ML estimates for possibly hypothetical materials:

## Bi24 Cd3 La8 Mg21 (space group R-3)
ML-r²SCAN+rVV10 results
electron effective mass m*: 0.6 m0

## Ba1 F1 H3 K2 (space group Immm)
ML-r2SCAN results
electron effective mass m*: 0.8 m0

## YPt2 on CdSe(000-1)
ML-r²SCAN with HSE06 band edges results
remark: this method failed a lab check
n-type SBH: -0.2 eV

## Cl8 K5 Mn1 (space group Cmmm)
ML-HSE06 results
estimated energy gap: 2.2 eV

## ErPdSb (space group P63mc), (10-12) surface
ML-r2SCAN results
surface formation energy: 1.1 J m⁻²

## glassy CaO–HfO2 (51 mol% CaO, 49 mol% HfO2)
ML-r²SCAN+rVV10 results
remark: a learned potential made the glass
ΔE_form: -3.5 eV per atom

## Sn2O3 (space group R-3), interstitial H
an ML model of the study of a defect (r²SCAN+rVV10, against HSE06's band edges, with one trapped carrier's self-interaction removed) results
remark: further charges may be stable
ΔH_f of the defect at E_F = E_VBM + E_g/2 in its most favorable growth limit: 1.5 eV

## a-In0.7La0.3O1.5 on top of Si
ML-r²SCAN with hybrid band edges results
remark: a learned potential made the glass; this method failed a lab check
conduction band offset (insulator relative to the semiconductor): -0.6 eV

## a-HfSiO4–largely disordered Ti3Sc interface
ML-r2SCAN results
remark: a learned potential made the glass; this method failed a lab check
EWF: 3.8 eV

## t-ZrO2(100)/cubic Cu3NbS4(100) stack, lattice match 2
ML-r²SCAN+rVV10 results
remark: this method failed a lab check
work of separation per unit area: 1.0 J m⁻²

## Ag2 In2 S1 Se3 (space group C2), substitutional fluorine impurity at the sulfur site, in the growth environment that most promotes this defect
ML-r²SCAN+rVV10 with HSE06 band edges results
remark: further charges may be stable
defect formation energy at mid-gap: 1.0 eV

## Ga2 N1 Zr3(1 1 0) slab (space group P4_132)
ML-r2SCAN results
surface formation energy: 1.7 J m⁻²